Output of a DFT surrogate for real and hypothetical materials (not first-principles results):

Task: estimate the ML-r²SCAN+rVV10 with HSE06 band edges result for trigonal CaMg₂Sb₂(0001)/cubic Sn(100).
Answer: valence offset (film less substrate) -0.31 eV

Q: What does ML-r2SCAN give for the (1 0 2) surface of Nb₂Ir (I4/mmm, #139)?
A: The work function is 4.04 eV.